1. Ag6 Se4 Sn3 Te8 Zn3 (I-42m): ML-r2SCAN and r2SCAN+rVV10 static k value 14
2. D03 Fe$_{3}$Al(100) on an orthorhombic Sb$_{2}$S$_{3}$(100) substrate: ML-r2SCAN+rVV10 (remark: this method failed a lab check) work of separation 2.5 J m⁻²
3. ZrTi on amorphous SiO2: ML-r2SCAN (remark: a learned potential made the glass) W$_{sep}$ (unrelaxed) 3.4 J m⁻²
4. melt-quenched amorphous Ta-La-Nb-O (cation ratio Ta:La:Nb = 88:7:5): ML-r2SCAN+rVV10 (remark: a learned potential made the glass) energy of formation from the elements -3.1 eV/atom
5. Sb(0001) on top of Sn-ended Zr$_{2}$SnC(0001): ML-r2SCAN+rVV10 (remark: this method failed a lab check) work of separation 0.8 J m⁻²
6. amorphous HfO$_{2}$/Zn interface: ML-r2SCAN (remark: a learned potential made the glass) W$_{sep}$ (unrelaxed) 0.8 J m⁻²
7. Ca1 La1 Na1 S3 (Pnma): ML-HSE06 predicted E$_{gap}$ 3.1 eV
8. Mo1 Rh5 Sn2 (I4/mmm): ML-r2SCAN free-carrier plasma frequency 3.5 eV
9. CrMnIr2 (P4/mmm), neutral Mn vacancy, Mn-rich: ML-r2SCAN formation energy E$_{f}$ 3.0 eV
10. Nb1 Ru1 Sb1 (F-43m), Ge on the Sb site: ML-HSE06 (remark: further charges may be stable) (0/1−) charge transition level above the VBM 0.0 eV
11. Rh3Zn2 (Cmcm): ML-r2SCAN predicted E$_{gap}$ 0.0 eV
12. Na6 S10 Te2 Zn3 (P-1): ML-r2SCAN and r2SCAN+rVV10 static k value 12